Estimates, from a fitted model

# ML-estimated formation enthalpy [eV/atom]; ML-estimated Debye temperature [K]; ML-estimated bulk modulus [GPa]; ML-estimated melting temperature [K]; ML-estimated Young's modulus [GPa]
Nb₂SrGd₂O₉: -3.40, 420, 130, 2000, 163
Rb₂Ti₄O₉ (rubidium tetratitanate): -3.10, 490, 110, 1600, 147
In0.94Cd0.06: -0.03, 120, 42, 400, 21.2
Cd2N6: 0.53, 240, 39, 660, 41.9
EuZrH: -0.39, 230, 44, 1200, 68
Ta₂Si₅: -0.44, 560, 190, 2100, 353
AlKP₂S₇: -0.79, 230, 18, 840, 25.9
ZrRh₂: -0.68, 330, 210, 2000, 235
Ag₂HgI₂Cl₂: -0.52, 83, 15, 540, 12.7
Ca₃Co₄O₉: -2.07, 480, 140, 1700, 183
I₄BrN: 0.25, 98, 9, 330, 12.1
Na2CrS4: -0.90, 240, 21, 790, 23.9
Li₅Au₄: -0.44, 200, 60, 960, 55
La5S7 (space group C2/m): -2.47, 280, 79, 2100, 84
K₄CoN₆O₁₂: -0.86, 260, 24, 570, 27.2
TaNi₅: -0.25, 400, 220, 1700, 264
LiReS₄ (space group I4₁/a, no. 88): -0.61, 220, 25, 860, 33.3
Hg₃AlInP₄: -0.18, 220, 63, 920, 76
InS2: -0.58, 250, 52, 1100, 60
Rb₂NaLuCl₆: -2.44, 200, 22, 1100, 28.6
Gd₀.₃Bi₀.₇CoO₂.₉₆₈ (space group Pnma, no. 62): -1.69, 390, 150, 1500, 174
BPt₂: -0.21, 250, 250, 1500, 165
CoSe₀.₄₂₇₂S₀.₄₆₂₈: -0.42, 330, 90, 1300, 123
CoW (space group Cmcm): -0.02, 370, 280, 2000, 314
LiHoO₂: -3.24, 420, 110, 2200, 143
ZrP₃: -0.85, 470, 110, 1600, 158
CuPb₂S₃: -0.42, 180, 39, 980, 47.4
NiH₂ (nickel dihydride): 0.01, 590, 140, 900, 158
CdSn₂: 0.00, 150, 46, 470, 35.4
SrMg₅Sb₄: -0.67, 270, 38, 1400, 57
PrZn₅: -0.35, 330, 77, 1200, 115
NaZnN (space group F4̄3m, no. 216): -0.23, 480, 90, 1200, 137